Estimated by a model fitted to DFT

At the surrogate HSE06 level, the 1NN complex of the In_Zr substitutional defect with N at a site normally held by O in monoclinic ZrO2 shows a reaction energy gain for In_Zr(-1) + N_O(-1) → In_Zr–N_O(-2) of -0.17 eV.
According to ML-HSE06, Li on Al's site next to interstitial Li in α-Al2O3 has a pair binding energy at total charge 0 of 1.11 eV.
According to estimated HSE06, an empty C lattice site in the first coordination shell of interstitial Na in 4H-SiC (remark: shallow levels aren't counted) has a +1/0 charge-state transition energy above the VBM of 1.9 eV.
At the ML-estimated HSE06 level, a single Ti atom replacing Hf directly beside In substituting for Hf in HfO2 [Pca21] shows a binding energy (positive if they attract) (Fermi level at the host's own trapped hole's level) of 0.04 eV.
At the ML-predicted HSE06 level, a complex of Ta on the Al sublattice and an extra Na atom between lattice sites at nearest-neighbour separation in wurtzite AlN [P63mc] shows an energy lowering upon pairing, Ta_Al(-2) + Na_i(+1) → Ta_Al–Na_i(-1) of 1.97 eV.
According to ML-predicted HSE06, Ta on Zr's site next to a vacancy of O in HfZrO4 [Pc] (an ordered alloy) has an energy gain upon Ta_Zr(-1) + v_O(-2) → Ta_Zr–v_O(-3) of 1.04 eV.
At the ML-predicted HSE06 level, a complex of a single F interstitial and Se substituting for O at nearest-neighbour separation in β-Ga2O3 [C2/m] shows a binding energy (positive if they attract) (between neutral defects) of 0.75 eV.
According to ML-HSE06, the Cu_i defect paired with the O monovacancy at nearest-neighbour distance in low quartz (SiO2) has an equilibrium binding energy at the conduction band's bottom of 0.86 eV.
According to ML-r2SCAN, the Hf interstitial carrying total charge +1 in Ge (diamond-cubic) has a migration barrier of 1.81 eV.
According to surrogate HSE06, a nearest-neighbor pair of a Cu atom at an interstitial site and interstitial Co in diamond cubic Si [Fd-3m] has an energy lowering upon pairing, Co_i(+1) + Cu_i(0) → Co_i–Cu_i(+1) of 0.29 eV.
According to ML-predicted HSE06, F on the N sublattice and one Y atom in place of a host Ga atom side by side in wurtzite GaN has a binding energy in the neutral charge state of 0.8 eV.
According to ML-HSE06, the Si_Ga-Li_i complex in zinc-blende GaAs has a binding energy (attraction positive) for Si_Ga(+1) + Li_i(+1) → Si_Ga–Li_i(+2) of -0.38 eV.
According to surrogate HSE06, diffusing Co interstitials [0] in SnO (tetragonal) has an energy barrier for diffusion (excluding formation) of 0.46 eV.
According to ML-predicted HSE06, the Na interstitial as a nearest neighbour of C at a site normally held by N in β-Si3N4 [P63/m] (remark: shallow levels aren't counted) has a distance of the 0/-2 level below the conduction band of 0.39 eV.
According to ML-predicted r2SCAN, Cd migration by the vacancy mechanism in TaN [P-6m2] (WC-type, on Ta's site, paired with a vacancy of Ta) has a kinetic barrier to long-range diffusion of 3.13 eV.